Q: What does ML-DFT-r2SCAN give for Y2NiP (Amm2)?
A: The wavelength (dip in reflectance) is 516 nm.

Task: estimate the ML-DFT-r2SCAN result for monoclinic Lu2MgWO4N2 (P21) (at 300 K).
Answer: lattice thermal diffusivity 2.35 mm²/s